Surrogate-model predictions

{"formula": "P-3m1 SrZn2As2(10-11) on I4/mmm Sr2ZnN2(110)", "xc": "ML-r2SCAN+rVV10", "work of separation [J/m2]": 0.85}
{"formula": "R-3m B6As(10-11) on I-42d CuInTe2(110)", "xc": "ML-r2SCAN+rVV10", "work of separation [J/m2]": 1.46}
{"formula": "film of Pt (111) on ZnCN2 (110)", "xc": "ML-r2SCAN+rVV10", "remark": "this method failed a lab check: work of separation", "work of separation [J/m2]": 0.98}
{"formula": "P6422 TaSi2(10-10) on Fd-3m Si(111)", "xc": "ML-r2SCAN+rVV10", "remark": "this method failed a lab check: work of separation", "work of separation [J/m2]": 3.04}
{"formula": "film of MgMoN2 (10-12) on SrHBr (001)", "xc": "ML-r2SCAN+rVV10", "work of separation [J/m2]": 0.56}
{"formula": "P4132 Ta3Al2C(100) on R-3c GaF3(01-12)", "xc": "ML-r2SCAN+rVV10", "remark": "this method failed a lab check: work of separation", "work of separation [J/m2]": 1.8}
{"formula": "film of Fe (110) on ZrIr3 (111)", "xc": "ML-r2SCAN+rVV10", "work of separation [J/m2]": 5.01}
{"formula": "film of CdTe (110) on In4Te3 (010)", "xc": "ML-r2SCAN+rVV10", "work of separation [J/m2]": 0.3}
{"formula": "P63/mmc Hf(10-11) on P63/mmc Ti3SiC2(10-12)", "xc": "ML-r2SCAN+rVV10", "work of separation [J/m2]": 4.04}
{"formula": "Sb (0001) bonded to Mo2C (101)", "xc": "ML-r2SCAN+rVV10", "remark": "this method has passed no lab check, and failed one on pairs that react", "work of separation [J/m2]": 1.99}
{"formula": "film of Hf3Te2 (001) on Co2B (110)", "xc": "ML-r2SCAN+rVV10", "work of separation [J/m2]": 1.56}
{"formula": "CuPd(110) on V-ended V3Si(001) (A15 structure)", "xc": "ML-r2SCAN+rVV10", "remark": "this method has passed no lab check, and failed one on pairs that react", "work of separation [J/m2]": 3.87}